Calculated results with some random noise added

[approximate HSE06] 4H-carborundum, defect pair of fluorine in an interstitial position and a substitutional vanadium impurity at the silicon site: pair binding energy for neutral pair from neutral constituents (isolated defects minus complex) = 2.45 eV
[approximate HSE06] ordered Hf₀.₅Zr₀.₅O₂ (Pc, monoclinic), N_O–Al_Zr, alloy in an ordered configuration: pair binding energy for (Al_Zr–N_O)⁺¹ from Al_Zr⁻¹ + N_O⁺² (isolated defects minus complex) = 1.01 eV